# Learned estimates of DFT results for possibly hypothetical materials

We ran ML-HSE06 hybrid DFT on the (001) surface of orthorhombic BaAu2SrS4 (C2221, no. 20) (from the bulk band edges) and found that its ionization energy is 4.0 eV.

We ran ML-HSE06 hybrid DFT on the (100) surface of monoclinic NaBr·2H2O (P21/c, no. 14) (from the bulk band edges) and found that its ionization energy is 7.2 eV.

When the (10-1) surface of monoclinic LiMg3TlBiO6 (P2/c, no. 13) (from the bulk band edges) is calculated with ML-r2SCAN meta-GGA, the ionization energy is 4.2 eV.

When the (20-1) surface of monoclinic K2Ca6Sn3Au2 (C2/m, no. 12) (from the bulk band edges) is calculated with ML-r2SCAN meta-GGA, the ionization energy is 2.6 eV.